Estimates for ideal, clean interfaces

When Os (10-11) with a ZrIr3 (111) overlayer is calculated with estimated r2SCAN+rVV10, the work of separation is 6.17 J/m².
We ran estimated r2SCAN+rVV10 on NiAl (111) with a VH2 (110) overlayer and found that its work of separation is 3.06 J/m².
When CoSi (110) with a Mg (10-10) overlayer is calculated with estimated r2SCAN+rVV10, the work of separation is 2 J/m².
When Sr(111) on C(110) (diamond structure) is calculated with estimated r2SCAN+rVV10 (remark: this method failed its lab check), the work of separation is 2.59 J/m².